Calculated results with some random noise added

diamond, Al on C's site next to O on C's site by approximate HSE06 → -1/-2 level, VBM-referenced 4.42 eV
cubic Y2O3, Ge_Y substitutional defect adjacent to one N atom in place of a host O atom by approximate HSE06 → ε(+1/0) referenced to the valence band edge 2.41 eV
wurtzite AlN, Be on Al's site next to Zr on Al's site by approximate HSE06 → E(0/-1) − E_VBM 4.8 eV
α-quartz SiO2, silicon vacancy next to a lithium atom at an interstitial site by approximate HSE06 (remark: the host may rearrange around v_Si–Li_i(+1); the host may rearrange around v_Si–Li_i(0)) → ε(+1/0) referenced to the valence band edge 2.13 eV
2H-WS2, C on S's site by approximate HSE06 → ε(0/-1) above the valence band maximum 0.79 eV
SiGe, ordered as zinc blende (the real alloy is random), complex of an extra H atom between lattice sites and the B_Si substitutional defect at nearest-neighbour separation by approximate HSE06 (remark: B_Si–H_i(0) can rearrange into a lower defect; B_Si–H_i(-2) can rearrange into a lower defect; at or just beyond a band edge in HSE06) → (0/-2) level measured from the valence band maximum 1.29 eV
tetragonal SrTiO3, H interstitial beside Mg on the Ti site by approximate HSE06 (remark: sensitive to the host's soft mode; the perfect host can distort, which the reference lacks; the host may rearrange around Mg_Ti–H_i(+1)) → transition level for +1/-1 relative to the VBM 0.68 eV
baddeleyite-type HfO2, Cu atom at an interstitial site beside S at an O site by approximate HSE06 (remark: a level of S_O–Cu_i may be missing) → (+2/+1) level measured from the valence band maximum 2.1 eV